Compound	Symmetry	Method	Result
LaRu3B2	P6/mmm	ML-r2SCAN	average linear thermal expansion coefficient at 300 K 8.7 ppm/K
CdSiO3	P21/c	ML-r2SCAN	average linear thermal expansion coefficient at 300 K 7.6 ppm/K
Dy3AlC	P42/mnm	ML-r2SCAN	average linear thermal expansion coefficient at 300 K 7.7 ppm/K
PdHfO4	Imma	ML-r²SCAN, quasi-harmonic to first order	mean linear thermal expansion coefficient at 300 K from r2SCAN 3.5 ppm/K
GeN2S2O8F6	P21/c	ML-r²SCAN, quasi-harmonic to first order	mean linear thermal expansion coefficient at 300 K from r2SCAN 28.6 ppm/K
Ga6Si3P2Pt4	Immm	ML-r2SCAN	average linear thermal expansion coefficient at 300 K 9.2 ppm/K
Cr2Cu4Ni9Pd13	P63/mmc	ML-r²SCAN, quasi-harmonic to first order	mean linear thermal expansion coefficient at 300 K from r2SCAN 12.7 ppm/K
Ir4InSn6	I23	ML-r²SCAN+rVV10, quasi-harmonic to first order	mean linear thermal expansion coefficient at 300 K from r2SCAN 9.0 ppm/K
Al3Fe5Pd2	P4/m	ML-r²SCAN, quasi-harmonic to first order	mean linear thermal expansion coefficient at 300 K from r2SCAN 12.2 ppm/K
Na8ZnAg4Bi2P4	Amm2	ML-r²SCAN+rVV10, quasi-harmonic to first order	mean linear thermal expansion coefficient at 300 K from r2SCAN 22.7 ppm/K
RaLa2O4	Fd-3m	ML-r²SCAN+rVV10, quasi-harmonic to first order	mean linear thermal expansion coefficient at 300 K from r2SCAN 6.2 ppm/K
Tl2MoSe4	C2	ML-r²SCAN+rVV10, quasi-harmonic to first order	mean linear thermal expansion coefficient at 300 K from r2SCAN 22.1 ppm/K
CuNi4Pt2Rh3	Pmm2	ML-r²SCAN, quasi-harmonic to first order	mean linear thermal expansion coefficient at 300 K from r2SCAN 10.6 ppm/K
GaCoRhAl	F-43m	ML-r²SCAN, quasi-harmonic to first order	mean linear thermal expansion coefficient at 300 K from r2SCAN 10.4 ppm/K
SrSeF	C2/m	ML-r2SCAN	average linear thermal expansion coefficient at 300 K 17.5 ppm/K
PuTe2AsP2Pd4Se2	P21212	ML-r²SCAN, quasi-harmonic to first order	mean linear thermal expansion coefficient at 300 K from r2SCAN 9.1 ppm/K
LiRuGe3	Cmcm	ML-r²SCAN+rVV10, quasi-harmonic to first order	mean linear thermal expansion coefficient at 300 K from r2SCAN 14.3 ppm/K
CaNi4Ge2	P42/mnm	ML-r2SCAN	average linear thermal expansion coefficient at 300 K 12.8 ppm/K
Nb11Sn5Pd6	Pm-3n	ML-r²SCAN, quasi-harmonic to first order	mean linear thermal expansion coefficient at 300 K from r2SCAN 8.5 ppm/K
Zr3Co4Ge4	Immm	ML-r²SCAN, quasi-harmonic to first order	mean linear thermal expansion coefficient at 300 K from r2SCAN 9.7 ppm/K
HfZr2Mg	Pm-3m	ML-r²SCAN, quasi-harmonic to first order	mean linear thermal expansion coefficient at 300 K from r2SCAN 8.2 ppm/K
NaLi5MgTe4	C2/c	ML-r²SCAN+rVV10	average linear thermal expansion coefficient at 300 K 24.8 ppm/K
SrRhAu2	Cmcm	ML-r2SCAN	average linear thermal expansion coefficient at 300 K 15.0 ppm/K
In6UO12	R-3	ML-r2SCAN	average linear thermal expansion coefficient at 300 K 7.5 ppm/K
Ru2InSb5	Cmc21	ML-r²SCAN, quasi-harmonic to first order	mean linear thermal expansion coefficient at 300 K from r2SCAN 8.4 ppm/K
La2RuCo4B4	Cmmm	ML-r²SCAN, quasi-harmonic to first order	mean linear thermal expansion coefficient at 300 K from r2SCAN 8.3 ppm/K
strontium cerium oxide	R3c	ML-r²SCAN, quasi-harmonic to first order	mean linear thermal expansion coefficient at 300 K from r2SCAN 8.7 ppm/K
ZrSn3O8	Immm	ML-r²SCAN, quasi-harmonic to first order	mean linear thermal expansion coefficient at 300 K from r2SCAN 3.4 ppm/K
BePS2	P212121	ML-r²SCAN+rVV10, quasi-harmonic to first order	mean linear thermal expansion coefficient at 300 K from r2SCAN 8.4 ppm/K
RuPt3	Pm-3m	ML-r2SCAN	average linear thermal expansion coefficient at 300 K 9.2 ppm/K
In7GaSb8	F-43m	ML-r²SCAN+rVV10	average linear thermal expansion coefficient at 300 K 5.6 ppm/K
LiMnVO4	Cmcm	ML-r2SCAN	average linear thermal expansion coefficient at 300 K 12.9 ppm/K